A fitted model's guesses for known or invented materials (not simulated directly).

ML-r2SCAN gives orthorhombic VMo5Ge2 (Pbam) a formation energy per atom of -0.17 eV atom⁻¹.